Properties predicted by machine learning for real and hypothetical materials.

BaAg4In (P-6m2), (0001) surface; ML-r²SCAN; surface formation energy: 0.74 J/m^2
Pd(111) on HfO2(210) (polar orthorhombic hafnia structure); ML-r2SCAN+rVV10 (remark: this method failed a lab check); work of separation W_sep: 1.47 J/m^2